Approximate values: calculated results with some random noise added.

If you need the Eb for neutral defects (> 0 is attractive) for Al on Zr's site next to La on Zr's site in monoclinic ZrO2 (P21/c) (remark: the host may rearrange around Al_Zr–La_Zr(0)), approximate HSE06 gives about 2.30 eV.
Estimated metastable triple donor level (+3/+2) above Ev for the Sn–Sn complex (SnZn–SnZn) in wurtzite zinc oxide (approximate r2SCAN): 0.08 eV.
The interface segregation energy E_seg with respect to bulk Si that approximate r2SCAN assigns to the Si₀.₅Ge₀.₅/Si(001) heterojunction with N on an interfacial Ge or Si site (sheet concentration of 1.69×10¹⁴ atoms/cm²) (remark: another sort of site lies lower; the alloy is an ordered stand-in) is -0.1 eV.
Note on S in place of Ge or Si at the interface of Si0.5Ge0.5 on Si(111) (0.65×10¹⁴ per cm²) (remark: the alloy is an ordered stand-in): interface segregation energy E_seg with respect to bulk Si with approximate r2SCAN is about -0.01 eV.
The short answer is that the approximate r2SCAN+rVV10 W_sep for Sn (100) on MoSi₂ (001) is 1.76 J/m^2.
Next is the H–Cl complex (Hᵢ–Cl_Te) in cubic zinc telluride, where approximate HSE06 puts the Eb for neutral defects (> 0 is attractive) at about 3.0 eV.
The table lists the approximate r2SCAN+rVV10 W_sep for Ni (111) on HfGeO₄ (001) (remark: this method failed a lab check: a work of adhesion's change between two substrates) as about 1.45 J/m^2.
For F on O's site next to F on O's site in α-quartz SiO2 (P3221), we find the approximate HSE06 metastable double acceptor level (-1/-2) below Ec to be about 1.01 eV.
The double acceptor level (-1/-2) above Ev for In on Sn's site next to Zn on Sn's site in rutile SnO2 (P42/mnm) (remark: the host may rearrange around In_Sn–Zn_Sn(-1)), according to approximate r2SCAN, is about 0.5 eV.
What does approximate r2SCAN+rVV10 with HSE06 band edges give for the Schottky barrier to the valence band of a face-centered cubic Pd (100) contact to orthorhombic SrZrO₃ (101) (remark: this method failed a lab check: a barrier's change between two metals on one substrate)? about 2.76 eV.
The energy of the lowest-lying structure found with net charge +2 and pair distance 4.16 Å, referenced to the closest pair that approximate r2SCAN assigns to the Zr–F complex (ZrAl–FO) in corundum (alumina) is -0.4 eV.
Within approximate r2SCAN+rVV10 with HSE06 band edges, the conduction band offset of Ga₂O₃ with respect to CdSnP₂ for monoclinic Ga₂O₃ (100) deposited on tetragonal CdSnP₂ (100) comes to 0.42 eV.
Using approximate r2SCAN, we find that the rigid work of separation for AuPt/SiO₂ (remark: a learned potential made the glass) is about 0.43 J/m^2.
Property: interface segregation energy E_seg with respect to bulk Ge; system: Mg in place of Ge or Si at the interface of Ge on Si(001) (1.69×10¹⁴ per cm²); approximate r2SCAN value: about 0.09 eV.
What does approximate r2SCAN give for the metastable donor level (+1/0) above Ev of the Ge–F complex (GeLa–FO) in hexagonal lanthanum oxide (P3̄m1)? about 2.3 eV.
